Q: What does ML-r²SCAN+U shifted to the HSE06 gap give for Mo₂Hg₃CuTa₂Sr₄O₁₆ [Pm]?
A: The refractive index at 589 nm is 2.48.

Q: What does ML-r²SCAN+rVV10 shifted to the HSE06 gap give for IrLiCl₄ [C2/m]?
A: The refractive index at 589 nm is 2.12.

Task: estimate the ML-r²SCAN+rVV10 shifted to the HSE06 gap result for KBSe₄ [C2/c].
Answer: refractive index at 589 nm 2.65

Task: estimate the ML-r²SCAN+U shifted to the HSE06 gap result for Rb2NaFeF6 [Fm-3m].
Answer: refractive index at 589 nm 1.49

Q: What does ML-r²SCAN shifted to the HSE06 gap give for Al₄SrSb₂O₁₂ [I4/m]?
A: The refractive index at 589 nm is 1.80.

Q: What does ML-r²SCAN+U+rVV10 shifted to the HSE06 gap give for SnFe₂Cl₈ [C2/m]?
A: The refractive index at 589 nm is 2.20.

Task: estimate the ML-r²SCAN shifted to the HSE06 gap result for Ba₂NaIO₆ [Pmc2₁].
Answer: refractive index at 589 nm 1.85

Q: What does ML-r²SCAN+rVV10 shifted to the HSE06 gap give for C₁₁H₁₄BCl₄FOSe [P1̄]?
A: The refractive index at 589 nm is 1.82.

Task: estimate the ML-r²SCAN+rVV10 shifted to the HSE06 gap result for Sr₂NBr [R3̄m].
Answer: refractive index at 589 nm 2.22

Q: What does ML-r²SCAN+rVV10 shifted to the HSE06 gap give for Se₂₄AsI₃ [R3m]?
A: The refractive index at 589 nm is 3.45.

Q: What does ML-r²SCAN+rVV10 shifted to the HSE06 gap give for HfSnF₆ [P1]?
A: The refractive index at 589 nm is 1.70.

Q: What does ML-r²SCAN+U shifted to the HSE06 gap give for SrCr₃P₄O₁₄ [P2₁/c]?
A: The refractive index at 589 nm is 1.69.

Q: What does ML-r²SCAN+U+rVV10 shifted to the HSE06 gap give for VMnTlCl₆ [C2]?
A: The refractive index at 589 nm is 1.96.

Task: estimate the ML-r²SCAN shifted to the HSE06 gap result for Cs8K5P2N2O6F17 [C2/m].
Answer: refractive index at 589 nm 1.50

Task: estimate the ML-r²SCAN shifted to the HSE06 gap result for Sr6Cd2As3NO2 [Cm].
Answer: refractive index at 589 nm 3.07

Task: estimate the ML-r²SCAN shifted to the HSE06 gap result for TaAlSiO6 [Cmce].
Answer: refractive index at 589 nm 2.00

Task: estimate the ML-r²SCAN shifted to the HSE06 gap + SOC result for Tl₄LiRb₄KCl₁₂ [R3̄].
Answer: refractive index at 589 nm 1.85

Q: What does ML-r²SCAN+rVV10 shifted to the HSE06 gap give for Ge₁₅H₁₅NCl₂ [P1̄]?
A: The refractive index at 589 nm is 3.04.

Q: What does ML-r²SCAN+rVV10 shifted to the HSE06 gap give for AuCu₂KS₂ [P4̄m2]?
A: The refractive index at 589 nm is 2.83.

Q: What does ML-r²SCAN+U shifted to the HSE06 gap give for MgV3(Na2O7)2 [P21/c]?
A: The refractive index at 589 nm is 1.76.

Task: estimate the ML-r²SCAN shifted to the HSE06 gap result for V₂Mg₄O₉ [P3̄c1].
Answer: refractive index at 589 nm 2.26

Q: What does ML-r²SCAN shifted to the HSE06 gap + SOC give for Bi₂LaNa₃Se₆ [C2/m]?
A: The refractive index at 589 nm is 3.69.

Q: What does ML-r²SCAN shifted to the HSE06 gap give for Sr₃As₂O₈ [P2₁/c]?
A: The refractive index at 589 nm is 1.72.

Task: estimate the ML-r²SCAN shifted to the HSE06 gap result for ZrSr₃Si₂O₉ [P2₁/c].
Answer: refractive index at 589 nm 1.76